Surrogate-model predictions

ML-estimated r2SCAN gives diffusing Be interstitials in charge state 0 in bulk 2H-WSe2 an energy barrier for diffusion (excluding formation) of 0.99 eV.
surrogate HSE06 predicts that Ti_C with a neighbouring V_C in the -1 charge state in SiC (4H) has a hopping barrier for long-range diffusion of 4.29 eV.